Estimated by a model fitted to DFT

compound & system & functional & reaction energy gain for Sr_Hf(-2) + Ni_i(+2) → Sr_Hf–Ni_i(0) [eV] \\
\hline
baddeleyite-type HfO2 & nearest-neighbour configuration of interstitial Ni and Sr at a site normally held by Hf & surrogate HSE06 & 1.39 \\